Machine-learning estimates for real and hypothetical materials (not calculations).

Q: What does ML-r²SCAN give for tetragonal Ba2 O6 Sr1 Tl3 (P4/mmm)?
A: The 33 component of the elastic stiffness tensor in Voigt notation is 121 GPa.

Q: What does ML-r²SCAN give for monoclinic Co2 Pd1 Te4 (C2/m)?
A: The 33 component of the elastic stiffness tensor in Voigt notation is 129 GPa.

Q: What does ML-r²SCAN+rVV10 give for monoclinic Ba3 Bi2 Se7 (C2/c)?
A: The 33 component of the elastic stiffness tensor in Voigt notation is 58 GPa.

Q: What does ML-r²SCAN give for orthorhombic Al1 Zr5 (Cmmm)?
A: The 33 component of the elastic stiffness tensor in Voigt notation is 132 GPa.

Task: estimate the ML-r²SCAN result for tetragonal Al2 Au2 Ca1 (I4/mmm).
Answer: 33 component of the elastic stiffness tensor in Voigt notation 129 GPa

Task: estimate the ML-r²SCAN+rVV10 result for orthorhombic Ba1 Mg1 Te2 (Fdd2).
Answer: 33 component of the elastic stiffness tensor in Voigt notation 45 GPa

Task: estimate the ML-r²SCAN result for hexagonal Al3 In3 Zr10 (P-62m).
Answer: 33 component of the elastic stiffness tensor in Voigt notation 187 GPa

Task: estimate the ML-r²SCAN result for orthorhombic Ag2 Mn1 Pt2 Th1 (Cmcm).
Answer: 33 component of the elastic stiffness tensor in Voigt notation 200 GPa

Task: estimate the ML-r²SCAN result for Ba2EuCu3O7 (C2/m).
Answer: 33 component of the elastic stiffness tensor in Voigt notation 162 GPa

Task: estimate the ML-r²SCAN result for hexagonal In3 Ir2 La3 Pt1 (P-62m).
Answer: 33 component of the elastic stiffness tensor in Voigt notation 133 GPa

Task: estimate the ML-r²SCAN result for monoclinic Mg1 O8 Pa2 Zr1 (C2/m).
Answer: 33 component of the elastic stiffness tensor in Voigt notation 321 GPa

Q: What does ML-r²SCAN give for tetragonal Ca2 Ge3 Pd4 Zn1 (P-4m2)?
A: The 33 component of the elastic stiffness tensor in Voigt notation is 132 GPa.

Q: What does ML-r²SCAN give for triclinic Ag1 O6 Pt1 Si2 (P-1)?
A: The 33 component of the elastic stiffness tensor in Voigt notation is 156 GPa.

Task: estimate the ML-r²SCAN+rVV10 result for Ca4SnGe3Se12 (P-4m2).
Answer: 33 component of the elastic stiffness tensor in Voigt notation 56 GPa

Task: estimate the ML-r²SCAN+U result for triclinic Al3 Ba6 Cu4 Fe3 Ni2 O21 (P-1).
Answer: 33 component of the elastic stiffness tensor in Voigt notation 171 GPa

Q: What does ML-r²SCAN give for Zr5Ni3Ru6Rh3 (P2/m)?
A: The 33 component of the elastic stiffness tensor in Voigt notation is 334 GPa.

Task: estimate the ML-r²SCAN result for orthorhombic Ga1 Ru3 Tb3 (Cmcm).
Answer: 33 component of the elastic stiffness tensor in Voigt notation 157 GPa

Task: estimate the ML-r²SCAN+U result for Zn3Cr4(PO4)6 (P-1).
Answer: 33 component of the elastic stiffness tensor in Voigt notation 233 GPa

Task: estimate the ML-r²SCAN result for triclinic Sc2 Ta2 Ti4 W1 (P-1).
Answer: 33 component of the elastic stiffness tensor in Voigt notation 182 GPa

Task: estimate the ML-r²SCAN+rVV10 result for orthorhombic Ba1 Po1 Se3 (Pnma).
Answer: 33 component of the elastic stiffness tensor in Voigt notation 62 GPa

Q: What does ML-r²SCAN give for tetragonal Al3 Au1 Ba2 Ga4 (P-4m2)?
A: The 33 component of the elastic stiffness tensor in Voigt notation is 98 GPa.

Q: What does ML-r²SCAN give for tetragonal Ca1 Sr6 Zn1 (I4/mmm)?
A: The 33 component of the elastic stiffness tensor in Voigt notation is 22 GPa.

Q: What does ML-r²SCAN give for tetragonal Bi1 Li2 Y5 (P4/mmm)?
A: The 33 component of the elastic stiffness tensor in Voigt notation is 59 GPa.

Task: estimate the ML-r²SCAN result for tetragonal F2 Se1 Sr2 (I4/mmm).
Answer: 33 component of the elastic stiffness tensor in Voigt notation 92 GPa

Q: What does ML-r²SCAN give for orthorhombic Cu52 Nb15 V5 (Pbca)?
A: The 33 component of the elastic stiffness tensor in Voigt notation is 258 GPa.

Task: estimate the ML-r²SCAN result for orthorhombic B3 Be1 Nb1 (Cmcm).
Answer: 33 component of the elastic stiffness tensor in Voigt notation 569 GPa

Task: estimate the ML-r²SCAN result for triclinic Al2 Ca1 In3 N6 Pd1 Sr2 (P1).
Answer: 33 component of the elastic stiffness tensor in Voigt notation 166 GPa

Task: estimate the ML-r²SCAN result for Y3Ra3Rh2Pd (P-62m).
Answer: 33 component of the elastic stiffness tensor in Voigt notation 55 GPa

Q: What does ML-r²SCAN+U give for monoclinic Au2 Co1 Mn1 O8 (P2/m)?
A: The 33 component of the elastic stiffness tensor in Voigt notation is 189 GPa.

Q: What does ML-r²SCAN give for monoclinic Ag1 Ca2 Lu1 Se4 (P2/m)?
A: The 33 component of the elastic stiffness tensor in Voigt notation is 98 GPa.

Task: estimate the ML-r²SCAN result for orthorhombic Cu1 S1 Se1 Y1 (P2221).
Answer: 33 component of the elastic stiffness tensor in Voigt notation 116 GPa

Task: estimate the ML-r²SCAN+rVV10 result for orthorhombic Ba2 Mg1 P2 (Cmc21).
Answer: 33 component of the elastic stiffness tensor in Voigt notation 63 GPa